Learned estimates of DFT results for real and hypothetical materials (not first-principles results).

## crystalline HfNbC2/amorphous Al2O3 gate stack
ML-DFT-r2SCAN results
remark: a learned potential made the glass; this method failed a lab check
effective work function: 3.87 eV

## Li4GaFe3Rh4 (R3m, #160)
ML-DFT-r2SCAN results
bulk modulus B0: 119 GPa

## glassy Hf0.64Ge0.36OxNy (N/(N+O) = 0.45)
ML-DFT-r2SCAN results
remark: a learned potential made the glass
ε(0): 18.9

## tetragonal W5Si3(100)/orthorhombic YScO3(100)
ML-r2SCAN+rVV10 with HSE06 band edges results
remark: this method failed a lab check
n-type SBH: 2.45 eV

## Ba2LaYGa6O14 (I-42m, #121)
ML-DFT-r2SCAN results
bulk modulus B0: 114 GPa

## MnIrHg (101) surface (Pnma, #62)
ML-RPBE results
ΔE_Cl (RPBE): -0.91 eV

## Sr2VIrO6 (Pna21), (010) surface
ML-DFT-r2SCAN results
E_vac − E_VBM: 4.30 eV

## CuZn/GaN(000-1) contact
ML-r2SCAN with HSE06 band edges results
remark: this method failed a lab check
n-type SBH: 1.75 eV

## MnTi25O52 (I-4)
ML-DFT-HSE06 results
electronic contribution to the dielectric constant: 5.32

## SrPdGa (C2/m), (010) surface
ML-DFT-r2SCAN results
surface energy σ: 0.88 J/m2

## CeEr3S6 (P21/m)
ML-r2SCAN+rVV10 results
remark: 4f levels left out
predicted band gap Eg: 0.38 eV

## monolayer Bi2Te3 on Pt(110)
ML-r2SCAN+rVV10 with HSE06 band edges results
remark: this method failed a lab check
n-type SBH: -0.45 eV

## Ca5Te3O14 (Cmce, #64)
ML-DFT-r2SCAN results
effective hole mass: 3.5 mₑ

## MoNi4Ru (11-8) surface (C2/m, #12)
an ML model of the study of adsorption in HSE06 (starting from r2SCAN's structures) results
E_ads(O) from HSE06: -0.48 eV

## Sc2SiSe (212) surface (P4/mmm, #123)
ML-RPBE results
ΔE_O (RPBE): -1.20 eV

## cubic Al(100) deposited on orthorhombic FeP2(010)
ML-r2SCAN+rVV10 results
remark: this method failed a lab check
work of separation (WoS): 2.07 J/m2

## LaSnSbP (I4/mmm), La migration by the interstitial mechanism, path: the easiest
ML-r2SCAN+rVV10 on a learned potential's paths results
migration barrier: 0.74 eV

## Dy14Th7PtS37 (P-3m1, #164)
ML-DFT-r2SCAN results
remark: without LO-TO splitting
top zone-centre optical mode: 353 cm^-1

## bilayer SnLa2Se4
ML-r2SCAN+rVV10 results
remark: this method failed a lab check
reversible work of separation per unit interface area: 0.321 J/m2

## YMg4Cu (Pmma, #51)
ML-DFT-r2SCAN results
modulus of rigidity: 25.9 GPa

## CuZrO3 (P21, #4), O vacancy diffusion, ion charge: -2, path: the easiest
ML-HSE06 on a learned potential's paths results
migration barrier: 0.65 eV

## NiAgSe2 (Pnma, #62)
ML-r2SCANh results
remark: without LO-TO splitting
top zone-centre optical mode: 266 cm^-1

## Ge0.90625Si0.09375/Ga0.0625Al0.9375As interface (substrate: GaAs(110))
ML-HSE06 + SOC results
remark: this method failed a lab check
CBO (Al0.9375Ga0.0625As relative to Si0.09375Ge0.90625): 0.06 eV

## Y3O8Ir (R-3m, #166)
ML-DFT-r2SCAN results
modulus of rigidity: 62 GPa